At the ML-r2SCAN+rVV10 level, amorphous Pd37B30Al18Ta15 oxide (remark: a learned potential made the glass) shows a density of 4.9 g/cm³.
According to ML-r2SCAN, amorphous W78Ta5Fe17 (remark: a learned potential made the glass) has a density of 16.6 g/cm³.
At the ML-r2SCAN+rVV10 level, glassy Hf–Zr–Al–Si–O (12.3 at.% Hf, 10.2 at.% Zr, 10.2 at.% Al, 2.5 at.% Si and 65 at.% O) (remark: a learned potential made the glass) shows a density of 6.2 g/cm³.
According to ML-r2SCAN+rVV10, glassy Te–Al–B–O (20.8 at.% Te, 11.8 at.% Al, 3.2 at.% B and 64.2 at.% O) (remark: a learned potential made the glass) has a density of 4.6 g/cm³.
At the ML-r2SCAN+rVV10 level, glassy Ti18.3Hf8Si7O66.7 (remark: a learned potential made the glass) shows a density of 4.9 g/cm³.
At the ML-r2SCAN+rVV10 level, glassy Sn–Al–Ge–O (24.2 at.% Sn, 7.6 at.% Al, 2.8 at.% Ge and 65.4 at.% O) (remark: a learned potential made the glass) shows a density of 5.9 g/cm³.
At the ML-r2SCAN+rVV10 level, glassy AsSbSe (atomic ratio As:Sb:Se = 31:15:54) (remark: a learned potential made the glass) shows a density of 4.7 g/cm³.
According to ML-r2SCAN+rVV10, amorphous Sb34Ge12Te54 (remark: a learned potential made the glass) has a density of 5.8 g/cm³.